# Properties predicted by machine learning for possibly hypothetical materials (not first-principles results)

ML-r²SCAN with HSE06 band edges gives a V_O center in cesium beryllium molybdenum oxide (Cs2BeMoO4) (No. 82) (remark: further charges may be stable) a (0/+) charge transition level above the VBM of 1.05 eV.
ML-r²SCAN+rVV10 gives rubidium copper sulfide (RbCu5S3) (No. 51) an effective mass of holes of 0.65 m₀.
ML-r²SCAN gives Mg4Ga4CoTe3Au4 (No. 71) an estimated electronic band gap of 0.00 eV.
ML-r²SCAN predicts that H25C25N5O7 (No. 13) has an effective mass of holes of 10.2 m₀.
ML-r²SCAN predicts that amorphous Fe72P21Nb2Hf5 (remark: a learned potential made the glass; the modulus is about 15% above a fully relaxed glass's) has a Young's modulus E of 147 GPa.
an ML model of the study of adsorption in HSE06+D4 (starting from r²SCAN's structures) predicts that a (310)-oriented surface of CaIn2Ga4 intermetallic (No. 63) has an E_ads of CO (HSE06+D4) of -0.60 eV.
ML-r²SCAN+rVV10 gives NbRuSb(110) with an Ag(100) overlayer (remark: this method failed a lab check) an interface separation energy of 2.15 J/m².
ML-r²SCAN predicts that lanthanum cerium oxide (LaCeO3) (No. 62) has a formation energy per atom of -3.67 eV/atom.
ML-r²SCAN+rVV10 gives 1L ZrS3 contacted by NbN(100) an energy per unit area to separate the interface into unrelaxed slabs of 2.65 J/m².
ML-r²SCAN predicts that the a-ZrO2/Mn3Si interface (remark: a learned potential made the glass) has a work per unit area to separate the interface without relaxation of 2.20 J/m².
ML-r²SCAN+rVV10 gives Y2PrGe3 (Cmmm) a formation energy per atom of -0.90 eV/atom.
ML-r²SCAN predicts that the a-Al2O3/AlRu interface, with 2 interfacial O atoms per nm² (remark: a learned potential made the glass; this method failed a lab check) has an EWF of 4.27 eV.
ML-r²SCAN+rVV10 with HSE06 band edges gives LiH(100) on top of MgI2(0001) a VBO (LiH relative to MgI2) of 1.74 eV.
ML-r²SCAN gives weberite-type Sm3TaO7 (No. 63) an elastic shear modulus of 89 GPa.
ML-r²SCAN gives a dilute La solute in Al (Fm-3m) a solution energy relative to the elemental solute of 0.45 eV.
ML-HSE06 + SOC gives the InxGa1−xAs (x = 0.0625)/Ge1−xSnx (x = 0.09375) heterojunction on a (001) InP substrate (remark: this method failed a lab check) a VBO (In0.0625Ga0.9375As relative to Ge0.90625Sn0.09375) of -0.51 eV.
ML-r²SCAN+rVV10 predicts that Fm-3m NiSi2(111) on R-3m NaHoS2(0001) (remark: this method failed a lab check) has an interface separation energy of 0.36 J/m².
ML-r²SCAN+rVV10 with HSE06 band edges gives the Zn(0001)/MgWO4(010) interface an n-SBH of 0.84 eV.
ML-r²SCAN with HSE06 band edges predicts that the MgRh/AlP(110) contact (remark: this method failed a lab check) has an n-SBH of 0.78 eV.
ML-r²SCAN+rVV10 gives bismuth scandium telluride (BiSc4Te3) (No. 65) a formation energy per atom of -1.21 eV/atom.
ML-r²SCAN+rVV10 gives the CuZn(110)/LaOCl(001) interface (remark: this method failed a lab check) a work of interfacial separation per unit area of 0.30 J/m².
ML-r²SCAN predicts that Ba4Ti9Al3Cu4 intermetallic (No. 63) has an incompressibility of 45.1 GPa.
ML-r²SCAN gives barium cadmium selenide (Ba2CdSe3) (No. 62) (at 300 K) an isotopically pure lattice thermal conductivity of 1.37 W m-1 K-1.
ML-r²SCAN with HSE06 band edges gives the ZrRuSi/O-terminated diamond(001) contact (remark: this method failed a lab check) an n-SBH of 3.58 eV.
ML-r²SCAN gives a (120)-oriented surface of Co3Cu3Ni24Bi intermetallic (No. 25) an E_vac − EF of 4.74 eV.
ML-GGA-PBEsol predicts that Zr4SiAs3 (No. 221) has a resistivity ρ at 300 K of 22.2 μΩ-cm.
ML-r²SCAN+rVV10 with HSE06 band edges gives NiAl(110) on Ca-ended CaTiO3(010) (orthorhombic perovskite structure) an n-SBH of 0.49 eV.
ML-HSE06 + SOC gives the InxGa1−xN (x = 0.3125)/AlxGa1−xN (x = 0.3125) heterojunction on a (0001) ZnO substrate (remark: this method failed a lab check) a VBO (In0.3125Ga0.6875N relative to Al0.3125Ga0.6875N) of 0.43 eV.
ML-r²SCAN+rVV10 predicts that a-Zr0.47La0.29B0.24Ox (remark: a learned potential made the glass) has a mass density ρm of 5.23 g/cm³.
ML-r²SCAN+rVV10 gives Mg2NF(001) with a Gd2O3(110) overlayer (remark: this method failed a lab check) an interface separation energy of 1.27 J/m².
an ML model of a learned potential predicts that amorphous arsenic-sulfur (60 at.% As and 40 at.% S) has a ρ_mass of 3.47 g/cm³.
ML-r²SCAN gives Ca2LaYNi4P2 (P4mm) a formation energy per atom of -0.76 eV/atom.